compound	space group	functional	birefringence at 589 nm
K3SnTe3	C2/m, #12	ML-r²SCAN+rVV10 shifted to the HSE06 gap	0.29
C10Zn28Cl2N2O2S2	P-1, #2	ML-r²SCAN+rVV10 shifted to the HSE06 gap	0.29
Hf(OH)I	C2/c, #15	ML-r²SCAN shifted to the HSE06 gap	0.141
CsSrCl3	Pnma	ML-r²SCAN+rVV10 shifted to the HSE06 gap	0.0034
C6H4N3NaO3S	P2_1/c, #14	ML-r²SCAN+rVV10 shifted to the HSE06 gap	0.33
V2Ga7P4O24	P-1	ML-r²SCAN+U shifted to the HSE06 gap	0.121
TlTcCl4	P-1, #2	ML-r²SCAN shifted to the HSE06 gap + SOC	0.33
Tl2ScInCl6	R-3, #148	ML-r²SCAN+rVV10 shifted to the HSE06 gap	0.045
C10H12Cl2CuN4O2	P-1, #2	ML-r²SCAN+rVV10 shifted to the HSE06 gap	0.36
C26H22Cl4O4	P-1, #2	ML-r²SCAN+rVV10 shifted to the HSE06 gap	1.21
HgCdSe2	C2	ML-r²SCAN+rVV10 shifted to the HSE06 gap	0.240
PdTaO3F	P-1, #2	ML-r²SCAN shifted to the HSE06 gap	0.35
SrCaNiF6	P-31c	ML-r²SCAN+U shifted to the HSE06 gap	0.0128
LaIn3Te6	P2_1/m, #11	ML-r²SCAN shifted to the HSE06 gap	0.45
KGeF5	C2/c, #15	ML-r²SCAN shifted to the HSE06 gap	0.0120
C7H9ZrBrO7P2	P-1, #2	ML-r²SCAN+rVV10 shifted to the HSE06 gap	0.201
ScAsS4	P2/m	ML-r²SCAN+rVV10 shifted to the HSE06 gap	0.62
Si5Ge3Mo2O20	P-4, #81	ML-r²SCAN shifted to the HSE06 gap	0.048
AgNi2IO6	R3, #146	ML-r²SCAN+U shifted to the HSE06 gap	0.029
K6BaLiI9	P-6, #174	ML-r²SCAN+rVV10 shifted to the HSE06 gap	0.0075
K2Pt3Te4	Fmmm, #69	ML-r²SCAN+rVV10 shifted to the HSE06 gap	0.64
AsV3O9	P2_1/c, #14	ML-r²SCAN+U shifted to the HSE06 gap	0.103
YNaTe2	P21/c	ML-r²SCAN shifted to the HSE06 gap	0.119
C3H3Ag3O2	Cc, #9	ML-r²SCAN+rVV10 shifted to the HSE06 gap	0.155
MgBr2	P4_2/mnm, #136	ML-r²SCAN+rVV10 shifted to the HSE06 gap	0.0177
Na2UP6	P4_2/mnm, #136	ML-r²SCAN+U shifted to the HSE06 gap	0.57
Cs4Ga3BTe8	Cc, #9	ML-r²SCAN+rVV10 shifted to the HSE06 gap	0.238
Tl2CeBr2Cl4	I4/mmm, #139	ML-r²SCAN+rVV10 shifted to the HSE06 gap	0.065
Bi3FeZr4O14	R-3m, #166	ML-r²SCAN+U shifted to the HSE06 gap	0.028
C20H22Ni8Pd	P-1, #2	ML-r²SCAN+rVV10 shifted to the HSE06 gap	0.60
Ba3TbTi2O8	P-1, #2	ML-r²SCAN+U shifted to the HSE06 gap	0.50
C20H10La2O18	P-1	ML-r²SCAN+rVV10 shifted to the HSE06 gap	0.39